Estimates, from a fitted model

ML-estimated Poisson's ratio ν
SiGeC₄N₆ is 0.25
LaTb₂NbS₇ is 0.27
Rb₂SiSe₃ is 0.29
Sr₃Nd₄Sc₄CrO₁₈ is 0.28
Gd4.34CoAu0.66 (F-43m) is 0.31
Zn₀.₂₅Mg₂.₇₅Sb₀.₉₉₅Bi₀.₉₉₅Te₀.₀₁ is 0.34
GdMnAlCu2Hg is 0.29
Ge0.76S0.25Te is 0.26
FeAlPd₀.₉Ni₀.₁ (Fm3̄m) is 0.34
Ga₆P is 0.24
Nb₂SiB₂ is 0.20
GeTa is 0.29
Ni₁₆P₇ is 0.37
YSc2 is 0.26
NaMgAsS₄ is 0.29
NaFe₀.₃₈Cu₀.₆₂As is 0.28
Sm2BaFe2O7 is 0.29
MnRhPd is 0.31
Cu2Al0.12Ge0.88Zr3 is 0.30
Pr₂SrGa₂O₇ is 0.27
Eu4Y3NbO13 is 0.29
Sr₂BeTeO₆ is 0.29
PdSbV is 0.36
Cd₂Ta₆O₁₇ is 0.33
F₂ is 0.27
Gd₂HfO₅ (P1̄) is 0.30
Ti₂BO is 0.22
V0.7Ti0.3C0.9 is 0.20
SiMo₂H₄O₁₀ is 0.27
Rh₃Sn is 0.34
Ba₀.₂₄₇₅Sr₀.₇₄₂₅O₁.₀₂P₀.₉₉ is 0.26
Ba₃Lu₁.₂₅Gd₀.₇₅Zn₅O₁₁ is 0.31